Compound & Symmetry & System & Theory & Remark & Transition level ε(0/+) measured from the VBM [eV] \\
\hline
RbOH·3H2O & P21/c, no. 14 & native Rb interstitial & ML-HSE06 & further charges may be stable & 6.58 \\
Sr2SiO4 & Pnma & O vacancy & ML-r2SCAN with HSE06 band edges & further charges may be stable & 3.15 \\
Nd2O2(O2) & C2/m, no. 12 & Cl-for-O substitution & ML-r2SCAN with HSE06 band edges & further charges may be stable; 4f levels left out & 2.06 \\
BaSi6ON8 & Imm2, no. 44 & H-for-O substitution & ML-HSE06 & further charges may be stable & 3.38 \\
CaSF & C2/m, no. 12 & vacant S site & ML-HSE06 & further charges may be stable & 0.35 \\
Cu3VS4 & P-43m, no. 215 & Ag-for-Cu substitution & ML-r2SCAN with HSE06 band edges & further charges may be stable & 0.14 \\
Cs2PoBr6 & P4/mnc, no. 128 & vacant Br site & ML-HSE06 & further charges may be stable & 1.83 \\
NiTaO3F & P3m1, no. 156 & vacant O site & ML-DD-RSH-CAM & further charges may be stable & 4.95 \\
SnS2 & P21/c, no. 14 & native S interstitial & ML-r2SCAN+rVV10 with HSE06 band edges & further charges may be stable & 0.67 \\
In2Si2O7 & C2/m, no. 12 & Cl-for-O substitution & ML-r2SCAN with HSE06 band edges & further charges may be stable & 4.56 \\
CdIn3O5F & I212121, no. 24 & Cl-for-O substitution & ML-HSE06 & further charges may be stable & 2.17 \\
MgSiO3 & R-3c, no. 167 & Cu-for-Mg substitution & ML-r2SCAN with HSE06 band edges & further charges may be stable & 1.48 \\
CaGa2O4 & P21/c & Si on Ga's site & ML-r2SCAN with HSE06 band edges & further charges may be stable & 4.91 \\
Ca3ScN3 & P63/m, no. 176 & vacant N site & ML-r2SCAN with HSE06 band edges & further charges may be stable & 1.94 \\
Ra2GaNbO6 & Fm-3m, no. 225 & Nb on the Ga site & ML-HSE06 & further charges may be stable & 3.80 \\
Li2ScTiMn3O10 & Imm2, no. 44 & Li on the Sc site & ML-r2SCAN with HSE06 band edges & further charges may be stable & 0.75 \\
Al4SbAs3 & P-43m, no. 215 & O-for-Sb substitution & ML-DD-RSH-CAM & further charges may be stable & 1.25 \\
GaAl2N3 & Cm & N vacancy & ML-HSE06 & further charges may be stable & 3.62 \\
IrSiP & Pmn21 & P vacancy & ML-r2SCAN with HSE06 band edges & further charges may be stable & 0.44 \\
Rb2PdH4 & P42/mnm, no. 136 & Co-for-Pd substitution & ML-HSE06 & further charges may be stable & 1.47 \\
AgGaSiS4 & I-4, no. 82 & N-for-S substitution & ML-HSE06 & further charges may be stable & 0.21 \\
IrSb2 & P21/c & O on Sb's site & ML-r2SCAN with HSE06 band edges & further charges may be stable & 0.24 \\
HgAl2S4 & I-42m, no. 121 & Al on the S site & ML-HSE06 & further charges may be stable & 2.18 \\
SrMgF4 & Cmc21, no. 36 & O-for-F substitution & ML-r2SCAN with HSE06 band edges & further charges may be stable & 1.98 \\